Surrogate-model predictions

Formula  System  Method  Remark  Result
theta-Al2O3  Br_O-Mo_Al complex  ML-estimated HSE06  shallow levels aren't counted  (+2/+1) level measured from the valence band maximum 2.99 eV
α-quartz SiO2  extra Cu atom between lattice sites directly beside one F atom in an interstitial position  surrogate HSE06  shallow levels aren't counted  energy of the 0/-2 transition above the valence band top 6.74 eV
monoclinic HfO2  Re_Hf-Si_Hf pair  estimated HSE06  shallow levels aren't counted  +2/+1 level, VBM-referenced 2.89 eV
β-Si3N4  La on Si's site next to a vacancy of Si  ML-HSE06  shallow levels aren't counted  location of ε(-1/-2) above the valence band edge 2.12 eV
4H-SiC  Cr_Si-Ga_C pair  ML-HSE06  shallow levels aren't counted  transition level above valence band (-1/-2) 3.13 eV
β-Ga2O3  single O interstitial paired with C on the O sublattice at nearest-neighbour distance  ML-estimated HSE06  shallow levels aren't counted  ε(+2/0) − E_V 3.04 eV
wurtzite AlN  extra, interstitial H atom paired with an extra, interstitial N atom  estimated HSE06  shallow levels aren't counted  transition level above valence band (+1/0) 1.4 eV
quartz-type GeO2  nearest-neighbor pair of substitutional titanium on the germanium sublattice and carbon in place of one oxygen atom  ML-predicted HSE06  shallow levels aren't counted  +3/+2 thermodynamic level (from VBM) 0.98 eV